NiRuS4 (P21/c) by ML-HSE06 → estimated band gap 1.5 eV
C8H7CdFO6 (P-1) by ML-GW (G0W0@r2SCAN) → estimated band gap 6.3 eV
DyGeTeSeS (P-1) by ML-HSE06 (remark: 4f levels left out) → estimated band gap 1.5 eV
Ca3Cd2Te5 (I-4m2) by ML-HSE06 → estimated band gap 2.3 eV
Li3Ga (Fm-3m) by ML-HSE06 → estimated band gap 0.0 eV
AlNbO4 (P2/c) by ML-G0W0 with spin-orbit coupling → estimated band gap 5.2 eV
Sr9Cu7Hg7Bi9Te27 (P1) by ML-HSE06 → estimated band gap 0.7 eV
GaSi2C2N (Cmc21) by ML-HSE06 → estimated band gap 3.9 eV
Al3PdCu8 (R3m) by ML-HSE06 → estimated band gap 0.0 eV
Si10H11N3O2V (Cc) by ML-HSE06 → estimated band gap 2.7 eV
Hf6Ti7Mn3Te2S22 (P1) by ML-HSE06 → estimated band gap 1.0 eV
Ag2U(BO3)2 (C2/m) by ML-HSE06 → estimated band gap 2.4 eV
BeAl2GeN4 (Pmn21) by ML-evGW0 → estimated band gap 6.3 eV
PIr5F (Pmmn) by ML-HSE06 → estimated band gap 0.0 eV
Na2CaTa2V2O12 (C2/m) by ML-HSE06 → estimated band gap 4.0 eV
orthorhombic trithallium lead pentabromide by ML-HSE06 → estimated band gap 3.6 eV